Estimates, from a fitted model

Table. ML-estimated band gap [eV].
Ti₂ZnH₆S₂, 1.5
titanium gadolinium oxide Ti₀.₉Gd₀.₁O₂, 3.2
potassium thallium selenide KTlSe₂, 1.7
lanthanum aluminum phosphide La₀.₀₃Al₀.₉₇P, 2.3
GeSbPt, 0.57
NiO₀.₈₇F₀.₁₃, 3.8
cadmium zinc selenide Cd₀.₉₇Zn₀.₀₃Se, 1.7
Li0.81Ag0.19InSe2, 1.9
InRhS, 0.77
Bi₁₄SO₂₄, 3.1
yttrium manganese iron oxide Y₇Mn₆FeO₂₄, 1.6
Cs2ZnSiSe4, 3.1
cadmium barium neodymium telluride Cd₀.₁Ba₀.₉Nd₂Te₄, 1.3
PdS₁.₉₂O₀.₀₈, 0.9
CrBr₂.₄Cl₀.₆, 1.7
copper zinc indium selenide CuZn₀.₉₅In₀.₀₅Se₂, 1.3
Co0.98Ir0.02As3, 0.37
PY24O41, 5.8
B1.2Sc0.8O3, 6.1
Cd3SbAs, 0.05
Cd₀.₀₁In₀.₉₈Te₀.₀₂As₀.₉₉, 0.51
Bi₀.₆₆Sb₁.₃₄Te₁.₇Se₁.₃, 0.25
magnesium tin arsenide MgSnAs₂, 1.1
LaMg2Ge2SbAs4, 0.73